These calculated values have been blurred a little, so none is exact.

If approximate r2SCAN+rVV10 with HSE06 band edges is used for an I4/mmm CaO<sub>2</sub> (001)/R-3m NiBr<sub>2</sub> (0001) stack, the resulting conduction offset (film less substrate) is about 2.7 eV.
If approximate r2SCAN+rVV10 with HSE06 band edges is used for F-43m YNiSb(110) on Fm-3m SrS(100), the resulting conduction offset (film less substrate) is about -0.75 eV.
Question: For a F-43m BN (110)/Cc Ga<sub>2</sub>Se<sub>3</sub> (010) stack, what is the conduction offset (film less substrate) in approximate r2SCAN+rVV10 with HSE06 band edges? Answer: 1.9 eV.
When an I4/mmm Ca<sub>4</sub>Bi<sub>2</sub>O (001)/P6<sub>3</sub>/mmc BaAgSb (10-10) stack is treated with approximate r2SCAN+rVV10 with HSE06 band edges, the conduction offset (film less substrate) is -0.1 eV.
The predicted conduction offset (film less substrate) for a R-3m GeSb<sub>2</sub>Te<sub>4</sub> (0001)/P4/nmm BiOF (001) stack, using approximate r2SCAN+rVV10 with HSE06 band edges, is -1.15 eV.
Property: conduction offset (film less substrate); system: an I4<sub>1</sub>/amd NbBO<sub>4</sub> (100)/Fm-3m KH (110) stack; approximate r2SCAN+rVV10 with HSE06 band edges value: about -1.29 eV.
